| Crystal | Space group | System | Functional | ΔE_f [eV] |
|---|---|---|---|---|
| ScMoC2 | Pnma | neutral Sc vacancy, Sc-rich | ML-DFT (r2SCAN) | 5.26 |
| Sc6Pt7Si16 | Fm-3m | neutral Sc vacancy, Sc-rich | ML-DFT (r2SCAN) | 3.05 |
| Tc-Ru-Rh compound Tc5RuRh2 | No. 38 | neutral Ru vacancy (V_Ru), Ru-rich conditions | ML-DFT (r2SCAN) | 2.99 |
| Mg2Co5AlB2 (magnesium cobalt aluminum boride) | No. 127 | neutral Al vacancy (V_Al), Al-rich conditions | ML-DFT (r2SCAN) | 3.34 |
| Gd3RhO6 (gadolinium rhodium oxide) | No. 148 | neutral O vacancy (V_O), O-rich conditions | ML-DFT (r2SCAN) | 4.32 |
| garnet Li3Nd3O12Te2 | - | neutral Te vacancy (V_Te), Te-rich conditions | ML-r²SCAN+U | 11.84 |
| BaPdGe (barium palladium germanide) | No. 198 | neutral Pd vacancy (V_Pd), Pd-rich conditions | ML-DFT (r2SCAN) | 2.05 |
| C4Ni3O12Sr | No. 155 | neutral O vacancy (V_O), O-rich conditions | ML-r²SCAN+U | 4.56 |
| Al3In3N8SnZn | No. 1 | neutral N vacancy (V_N), N-rich conditions | ML-DFT (r2SCAN) | 1.93 |
| C4H7N3O2 | No. 14 | neutral O vacancy (V_O), O-rich conditions | ML-DFT (r2SCAN) | 3.01 |
| ordered Cd0.75Hg0.25Te | No. 215 | neutral Te vacancy (V_Te), Te-rich conditions | ML-r²SCAN+rVV10 | 2.12 |
| Zr-Ir-Ga compound ZrIrGa2 | No. 63 | neutral Ga vacancy (V_Ga), Ga-rich conditions | ML-DFT (r2SCAN) | 2.10 |
| CaYN2 (calcium yttrium nitride) | No. 166 | neutral N vacancy (V_N), N-rich conditions | ML-DFT (r2SCAN) | -0.38 |
| LaCrTe3 (lanthanum chromium telluride) | No. 62 | neutral Te vacancy (V_Te), Te-rich conditions | ML-DFT (r2SCAN) | 2.13 |
| Ga2AlAs3 (gallium aluminum arsenide) | No. 119 | neutral Al vacancy (V_Al), Al-rich conditions | ML-r²SCAN+rVV10 | 4.32 |
| MgPd6Ga5 | Cmmm | neutral Pd vacancy, Pd-rich | ML-DFT (r2SCAN) | 1.12 |
| CdLi3MgPaSe6 | No. 111 | neutral Se vacancy (V_Se), Se-rich conditions | ML-DFT (r2SCAN) | 3.17 |
| Ca-Rh compound Ca5Rh | No. 62 | neutral Rh vacancy (V_Rh), Rh-rich conditions | ML-DFT (r2SCAN) | 1.51 |
| B3NTi3 | No. 63 | neutral N vacancy (V_N), N-rich conditions | ML-DFT (r2SCAN) | 3.70 |
| Ca3NiNb2O9 (calcium nickel niobium oxide) | No. 164 | neutral Ni vacancy (V_Ni), Ni-rich conditions | ML-r²SCAN+U | 4.68 |
| GaN2SZr4 | No. 187 | neutral Zr vacancy (V_Zr), Zr-rich conditions | ML-DFT (r2SCAN) | 2.57 |
| La2BN | C2/m | neutral N vacancy, N-rich | ML-DFT (r2SCAN) | 3.42 |
| tetragonal Si3W5 | - | neutral W vacancy (V_W), W-rich conditions | ML-DFT (r2SCAN) | 0.55 |
| CO7SiY2 | No. 2 | neutral O vacancy (V_O), O-rich conditions | ML-DFT (r2SCAN) | 4.82 |